# A fitted model's guesses for known or invented materials (not simulated directly)

We ran ML-DFT-r2SCAN on Zr4Sc2Zn3GeRh2 in Pnma and found that its absorption of a small sphere in water (400 to 700 nm) is 14.7 μm²/μm³.

We ran ML-DFT-r2SCAN on LiSr5Ge3 in Pmmn and found that its absorption of a small sphere in water (400 to 700 nm) is 14.3 μm²/μm³.

We ran ML-DFT-r2SCAN on Sc10Ge4Bi2B in Pbam and found that its absorption of a small sphere in water (400 to 700 nm) is 14.1 μm²/μm³.

When Sc4MnCrFe5B8 in Cmmm is calculated with ML-DFT-r2SCAN, the absorption of a small sphere in water (400 to 700 nm) is 14.2 μm²/μm³.

We ran ML-DFT-r2SCAN on AgAu4Rh8 in Pmm2 and found that its absorption of a small sphere in water (400 to 700 nm) is 11.4 μm²/μm³.

We ran ML-DFT-r2SCAN on Cu3TiS4 in R3c and found that its absorption of a small sphere in water (400 to 700 nm) is 7.64 μm²/μm³.

We ran ML-DFT-r2SCAN on TiNb2B9Mo3 in P6/mmm and found that its absorption of a small sphere in water (400 to 700 nm) is 16.6 μm²/μm³.

We ran ML-r2SCAN+rVV10 on U3Sb in Pm-3m and found that its absorption of a small sphere in water (400 to 700 nm) is 11.4 μm²/μm³.